According to ML-r2SCAN+rVV10, amorphous Nb₀.₉₁Si₀.₀₉O₂.₄₅ (remark: a learned potential made the glass) has an elastic modulus of 63 GPa.

According to ML-r2SCAN+rVV10, amorphous W₀.₆₇La₀.₃₃O₂.₅₁ (remark: a learned potential made the glass) has an elastic modulus of 43.0 GPa.

At the ML-r2SCAN+rVV10 level, amorphous W₀.₁₉Ge₀.₅₂As₀.₂₉ (remark: a learned potential made the glass) shows an elastic modulus of 79 GPa.

At the ML-r2SCAN+rVV10 level, amorphous As₀.₁₂Te₀.₆₃Se₀.₂₅ (remark: a learned potential made the glass) shows an elastic modulus of 17.8 GPa.

According to ML-r2SCAN+rVV10, amorphous silicon titanium oxynitride (Ti/(Si+Ti) = 0.22, N/(N+O) = 0.06) (remark: a learned potential made the glass) has an elastic modulus of 72 GPa.

According to ML-r2SCAN+rVV10, amorphous silicon zirconium oxynitride (Zr/(Si+Zr) = 0.19, N/(N+O) = 0.23) (remark: a learned potential made the glass) has an elastic modulus of 101 GPa.

At the ML-r2SCAN+rVV10 level, amorphous Y₀.₃₁B₀.₅₃C₀.₁₆ (ρ = 3.429 g/cm³) (remark: a learned potential made the glass) shows an elastic modulus of 335 GPa.

According to ML-r2SCAN+rVV10, amorphous Sn₀.₄Hf₀.₃Si₀.₂₂Al₀.₀₈O₁.₉₆ (remark: a learned potential made the glass) has an elastic modulus of 115 GPa.

According to ML-r2SCAN+rVV10, amorphous Nb82Mo18 oxide (remark: a learned potential made the glass) has an elastic modulus of 58 GPa.

According to ML-r2SCAN+rVV10, amorphous W₀.₈₄Ti₀.₁₆O₂.₈₄ (remark: a learned potential made the glass) has an elastic modulus of 42.2 GPa.

According to ML-r2SCAN+rVV10, amorphous Si₀.₁₅As₀.₄₅Se₀.₄ (remark: a learned potential made the glass) has an elastic modulus of 17.0 GPa.

According to ML-r2SCAN+rVV10, amorphous Ti₀.₇₂Ta₀.₁₅Te₀.₁₃O₂.₀₈ (remark: a learned potential made the glass) has an elastic modulus of 101 GPa.

At the ML-r2SCAN+rVV10 level, amorphous Hf71Si22Co7 oxynitride with 22% N (remark: a learned potential made the glass) shows an elastic modulus of 140 GPa.

According to ML-r2SCAN+rVV10, amorphous Al58Si38Zr4 oxynitride with 28% N (remark: a learned potential made the glass) has an elastic modulus of 156 GPa.

At the ML-r2SCAN+rVV10 level, amorphous Zr37Al32Si31 oxide (remark: a learned potential made the glass) shows an elastic modulus of 109 GPa.

According to ML-r2SCAN+rVV10, amorphous Sn₀.₆₆Hf₀.₃₄O₂ (remark: a learned potential made the glass) has an elastic modulus of 135 GPa.

At the ML-DFT (r2SCAN) level, Ta₀.₈W₀.₀₄B₀.₁₆ glass (remark: a learned potential made the glass; the modulus is about 15% above a fully relaxed glass's) shows an elastic modulus of 179 GPa.

At the ML-r2SCAN+rVV10 level, amorphous Al₀.₇Ca₀.₁₆Ge₀.₁₄O₁.₄₉ (remark: a learned potential made the glass) shows an elastic modulus of 119 GPa.

At the ML-DFT (r2SCAN) level, Zr₀.₆₆Fe₀.₁₇P₀.₁₇ glass (remark: a learned potential made the glass; the modulus is about 15% above a fully relaxed glass's) shows an elastic modulus of 99 GPa.

At the ML-r2SCAN+rVV10 level, amorphous Ge12As17Si10Se61 (remark: a learned potential made the glass) shows an elastic modulus of 14.5 GPa.

According to ML-r2SCAN+rVV10, amorphous Ni₀.₄₉Si₀.₃₃N₀.₁₈ (ρ = 2.855 g/cm³) (remark: a learned potential made the glass) has an elastic modulus of 213 GPa.

At the ML-r2SCAN+rVV10 level, amorphous Na₀.₃₉Hf₀.₃₃Si₀.₁₅Al₀.₁₃O₁.₃₅ (remark: a learned potential made the glass) shows an elastic modulus of 80 GPa.

According to ML-r2SCAN+rVV10, amorphous Hf66Al18Ni16 oxide (remark: a learned potential made the glass) has an elastic modulus of 148 GPa.

At the ML-DFT (r2SCAN) level, Fe₀.₆₄Ni₀.₁₉Ta₀.₁B₀.₀₇ glass (remark: a learned potential made the glass; the modulus is about 15% above a fully relaxed glass's) shows an elastic modulus of 148 GPa.